Compound	Symmetry	Case	Functional	Remark	Result
InGaAs2(001)–MoB interface	-	-	ML-r2SCAN with HSE06 band edges	this method failed a lab check	electron barrier 0.0 eV
single-layer SnO in contact with graphite	-	-	ML-r2SCAN+rVV10 with HSE06 band edges	this method failed a lab check	electron barrier 2.4 eV
La0.44Si0.4Al0.16O1.7 glass	-	-	ML-r2SCAN+rVV10	a learned potential made the glass	Young's modulus 80 GPa
monoclinic Hf2Rh2C3 (hafnium rhodium carbide)	C2/m, no. 12	(3 1 -1) face	ML-RPBE	-	adsorption energy of O by RPBE -0.7 eV
amorphous Ti47Si39Y14 oxide	-	-	an ML model of a learned potential	-	density 3.5 g/cm³
P0.63Zn0.27Nb0.1O2.095 glass	-	-	ML-r2SCAN with HSE06's shift	a learned potential made the glass; this method failed a lab check	predicted Tauc gap 4.8 eV
orthorhombic Ca2SnSe4 (calcium tin selenide)	Pnma, no. 62	-	ML-r2SCAN+rVV10	-	mean lattice thermal conductivity with one isotope of each element at 300 K by the Boltzmann equation in r2SCAN 2.2 W/(m K)
VScN	P4/nmm	(001) surface	ML-RPBE	-	adsorption energy of CO by RPBE -1.1 eV
monoclinic CaSrGeS4	P2_1/m, no. 11	-	ML-r2SCAN meta-GGA	-	formation energy -1.6 eV/atom
orthorhombic Sr2HfO4 (strontium hafnium oxide)	Pbca, no. 61	neutral vacancy on the O sublattice (VO), μ_O at the O-rich limit	ML-r2SCAN meta-GGA	-	formation energy 6.8 eV
single-layer ZrNCl in contact with NiSi2(110)	-	-	ML-r2SCAN+rVV10 with HSE06 band edges	this method failed a lab check	electron barrier 0.3 eV
Fm-3m TiN(100) on Fm-3m CaO(100), fit 2	-	-	ML-r2SCAN+rVV10 with HSE06 band edges	this method failed a lab check	electron barrier 1.8 eV